Surrogate-model predictions

Pnma PtSi(011) on P2<sub>1</sub>/c Sr<sub>2</sub>B<sub>2</sub>O<sub>5</sub>(101) was studied in ML-estimated r2SCAN+rVV10 (remark: this method failed a lab check: work of separation), where its work of separation W<sub>sep</sub> equals 1.2 J/m2.